Machine-learning estimates, not calculations

When RuAl(110) on Ta2C(0001) (anti-CdI2 structure) is calculated with ML-predicted r2SCAN+rVV10 (remark: this method has passed no lab check, and failed one on pairs that react), the ideal work of separation (W_sep) is 5.31 J m⁻².
When hexagonal GaS(0001) with a hexagonal BaAgSb(10-10) overlayer is calculated with ML-predicted r2SCAN+rVV10, the separation work is 0.5 J m⁻².
When hexagonal MoS₂(0001) with a NaCl-type InTe(111) overlayer is calculated with ML-predicted r2SCAN+rVV10 (remark: this method failed a lab check: work of separation), the separation work is 0.37 J m⁻².
When trigonal CaZn₂P₂(0001) with a CrB-type NiB(010) overlayer is calculated with ML-predicted r2SCAN+rVV10 (remark: this method failed a lab check: work of separation), the separation work is 1.26 J m⁻².
When inverse perovskite K₃AuO(110) with a cubic GaP(110) overlayer is calculated with ML-predicted r2SCAN+rVV10, the separation work is 0.5 J m⁻².
When NaCl-type NaI(100) with a rhombohedral KLaO₂(10-14) overlayer is calculated with ML-predicted r2SCAN+rVV10, the separation work is 0.4 J m⁻².
We ran ML-predicted r2SCAN+rVV10 on Pbca PdSe2(001) on Pnnm FeP2(101) and found that its separation work is 1.24 J m⁻².
When orthorhombic V₆Si₅(110) with a C49 ZrSi₂(001) overlayer is calculated with ML-predicted r2SCAN+rVV10, the separation work is 3.04 J m⁻².
We ran ML-predicted r2SCAN+rVV10 on Pm-3m Sr3SnO(110) on Im-3m Li(110) and found that its separation work is 0.88 J m⁻².
We ran ML-predicted r2SCAN+rVV10 on tetragonal BaMoO₄(112) with a CsCl-type TiRe(110) overlayer (remark: this method failed a lab check: work of separation) and found that its separation work is 2.07 J m⁻².
We ran ML-predicted r2SCAN+rVV10 on tetragonal BiOCl(001) with a GaSe(0001) [P6₃/mmc] overlayer and found that its separation work is 0.19 J m⁻².
When R-3m PtCoO2(0001) on Fd-3m Si(111) is calculated with ML-predicted r2SCAN+rVV10 (remark: this method failed a lab check: work of separation), the separation work is 5.24 J m⁻².
When Pb(111) on corundum-type Al₂O₃(11−20) is calculated with ML-predicted r2SCAN+rVV10 (remark: this method failed a lab check: a work of adhesion's change between two substrates), the ideal work of separation (W_sep) is 0.47 J m⁻².
When rhombohedral Sb(0001) with a CrSi2-type NbGe₂(10-11) overlayer is calculated with ML-predicted r2SCAN+rVV10, the separation work is 1.05 J m⁻².
We ran ML-predicted r2SCAN+rVV10 on CuZn(110) on NbO(110) (remark: this method has passed no lab check, and failed one on pairs that react) and found that its ideal work of separation (W_sep) is 2.44 J m⁻².
We ran ML-predicted r2SCAN+rVV10 on PbFCl-type LaSF(001) with an orthorhombic Ir₃Si₄(100) overlayer (remark: this method failed a lab check: work of separation) and found that its separation work is 1.02 J m⁻².
We ran ML-predicted r2SCAN+rVV10 on P-4m2 InGaP2(100) [zincblende (110)] on P42/mnm SnO2(110) and found that its separation work is 1.42 J m⁻².
When tetragonal TbPO₄(100) with a rhombohedral Pt₃Te₄(0001) overlayer is calculated with ML-predicted r2SCAN+rVV10 (remark: this method failed a lab check: work of separation), the separation work is 0.31 J m⁻².
We ran ML-predicted r2SCAN+rVV10 on Fd-3m LaPt2(111) on Fm-3m Be2C(111) (remark: this method failed a lab check: work of separation) and found that its separation work is 2.01 J m⁻².
When layered perovskite Ca₃Ti₂O₇(100) with a tetragonal ZnGeP₂(100) overlayer is calculated with ML-predicted r2SCAN+rVV10, the separation work is 1.1 J m⁻².
We ran ML-predicted r2SCAN+rVV10 on hexagonal NbAu₂(10-11) with a rhombohedral Y₂C(0001) overlayer and found that its separation work is 3.29 J m⁻².
We ran ML-predicted r2SCAN+rVV10 on tetragonal SnO₂(100) with a CsCl-type TiRe(100) overlayer (remark: this method failed a lab check: work of separation) and found that its separation work is 4.25 J m⁻².
When Hf(0001) on WSi-terminated W₅Si₃(110) is calculated with ML-predicted r2SCAN+rVV10 (remark: this method has passed no lab check, and failed one on pairs that react), the ideal work of separation (W_sep) is 4.4 J m⁻².
We ran ML-predicted r2SCAN+rVV10 on cubic TlBr(110) with a cubic InSb(110) overlayer and found that its separation work is 0.28 J m⁻².
We ran ML-predicted r2SCAN+rVV10 on cubic Mo₃Ge(100) with a tetragonal NbRu(101) overlayer and found that its separation work is 4.72 J m⁻².
We ran ML-predicted r2SCAN+rVV10 on Im-3m W(110) on Fm-3m LiCl(100) (remark: this method failed a lab check: work of separation) and found that its separation work is 0.35 J m⁻².
When cubic ScAuSn(110) with an orthorhombic ScGe₂(010) overlayer is calculated with ML-predicted r2SCAN+rVV10 (remark: this method failed a lab check: work of separation), the separation work is 2.17 J m⁻².
When Ba(110) on Nb-ended NbB2(0001) (aluminium diboride structure) is calculated with ML-predicted r2SCAN+rVV10 (remark: this method has passed no lab check, and failed one on pairs that react), the ideal work of separation (W_sep) is 1.82 J m⁻².
We ran ML-predicted r2SCAN+rVV10 on hexagonal Be(0001) with a MAX-phase Ti₂GaN(10-10) overlayer and found that its separation work is 1.97 J m⁻².
When wurtzite-stannite Cu₂MgSiS₄(010) with a tetragonal Co₂B(101) overlayer is calculated with ML-predicted r2SCAN+rVV10 (remark: this method failed a lab check: work of separation), the separation work is 1.32 J m⁻².
We ran ML-predicted r2SCAN+rVV10 on orthorhombic Zr₂Se(010) with a L12 TmIn₃(111) overlayer and found that its separation work is 2.07 J m⁻².
We ran ML-predicted r2SCAN+rVV10 on Aem2 Ta3S2(010) on R-3 CaPdF6(01-12) (remark: this method failed a lab check: work of separation) and found that its separation work is 0.53 J m⁻².